At the ML-DFT-r2SCAN level, Y10Sb3As3 in P-62m shows a resistivity times mean free path of 29 ×10⁻¹⁶ Ω m². At the ML-DFT-r2SCAN level, TmNi2Zn2 in I4/mmm shows a resistivity times mean free path of 11 ×10⁻¹⁶ Ω m². According to ML-DFT-r2SCAN, Hf4RuRh3 in Pmmm has a resistivity times mean free path of 9 ×10⁻¹⁶ Ω m². At the ML-DFT-r2SCAN level, Ti2PbC MAX phase shows a resistivity times mean free path of 13 ×10⁻¹⁶ Ω m². At the ML-DFT-r2SCAN level, La2AlPd5 in Fm-3m shows a resistivity times mean free path of 21 ×10⁻¹⁶ Ω m². At the ML-DFT-r2SCAN level, HfZr3AlIn3Ni16 in I4/mmm shows a resistivity times mean free path of 23 ×10⁻¹⁶ Ω m². At the ML-DFT-r2SCAN level, Zr2CoAg in C2/m shows a resistivity times mean free path of 24 ×10⁻¹⁶ Ω m². According to ML-DFT-r2SCAN, Ba2Fe3In4Sn in P-4m2 has a resistivity times mean free path of 34 ×10⁻¹⁶ Ω m². According to ML-DFT-r2SCAN, Ni2ZrSb in P63/mmc has a resistivity times mean free path of 15 ×10⁻¹⁶ Ω m². At the ML-DFT-r2SCAN level, CaNb2CSb in P4/mmm shows a resistivity times mean free path of 19 ×10⁻¹⁶ Ω m². At the ML-DFT-r2SCAN level, Mg2NiIr3Sn4 in P63/mmc shows a resistivity times mean free path of 18 ×10⁻¹⁶ Ω m². According to ML-DFT-r2SCAN, Cu5MnSi in Cmcm has a resistivity times mean free path of 17 ×10⁻¹⁶ Ω m². At the ML-DFT-r2SCAN level, Hf2CoNi7N3 in Pca21 shows a resistivity times mean free path of 27 ×10⁻¹⁶ Ω m². According to ML-DFT-r2SCAN, CrPtRh4 in C2/m has a resistivity times mean free path of 8 ×10⁻¹⁶ Ω m². According to ML-DFT-r2SCAN, PdFe2Rh9 in P4/mmm has a resistivity times mean free path of 9 ×10⁻¹⁶ Ω m². At the ML-DFT-r2SCAN level, Hf2GaB2 in Cmmm shows a resistivity times mean free path of 16 ×10⁻¹⁶ Ω m². At the ML-DFT-r2SCAN level, La2NiRhGe4 in Cm shows a resistivity times mean free path of 18 ×10⁻¹⁶ Ω m². At the ML-DFT-r2SCAN level, Ti32CuC28 in R32 shows a resistivity times mean free path of 29 ×10⁻¹⁶ Ω m². At the ML-DFT-r2SCAN level, Pt6Cu5N in Immm shows a resistivity times mean free path of 13 ×10⁻¹⁶ Ω m². At the ML-DFT-r2SCAN level, NbVPt2 in Cmmm shows a resistivity times mean free path of 11 ×10⁻¹⁶ Ω m². According to ML-DFT-r2SCAN, CoBe2Al4 in Cmcm has a resistivity times mean free path of 17 ×10⁻¹⁶ Ω m². At the ML-DFT-r2SCAN level, Sr2HfZrP4 in P2/m shows a resistivity times mean free path of 96 ×10⁻¹⁶ Ω m². According to ML-DFT-r2SCAN, Ti2As in P4/nmm has a resistivity times mean free path of 16 ×10⁻¹⁶ Ω m². According to ML-DFT-r2SCAN, BaRh2InGe in P4/nmm has a resistivity times mean free path of 19 ×10⁻¹⁶ Ω m². At the ML-DFT-r2SCAN level, MgNi5Al6 in Cmmm shows a resistivity times mean free path of 12 ×10⁻¹⁶ Ω m². At the ML-r²SCAN+rVV10 level, Rb2CeTh2S6 in C2/m shows a resistivity times mean free path of 206 ×10⁻¹⁶ Ω m². According to ML-DFT-r2SCAN, Sb3HfV8 in R3m has a resistivity times mean free path of 20 ×10⁻¹⁶ Ω m². According to ML-DFT-r2SCAN, LiCo4Ge3 in Im-3m has a resistivity times mean free path of 16 ×10⁻¹⁶ Ω m². At the ML-DFT-r2SCAN level, ScRh2Si3 in I4/mmm shows a resistivity times mean free path of 19 ×10⁻¹⁶ Ω m². According to ML-DFT-r2SCAN, SrCaCuSi3 in Fmmm has a resistivity times mean free path of 68 ×10⁻¹⁶ Ω m². According to ML-DFT-r2SCAN, YTm2SiGe2Ir3 in P-42m has a resistivity times mean free path of 19 ×10⁻¹⁶ Ω m². According to ML-DFT-r2SCAN, Y2Pt3Ge in Fmmm has a resistivity times mean free path of 26 ×10⁻¹⁶ Ω m².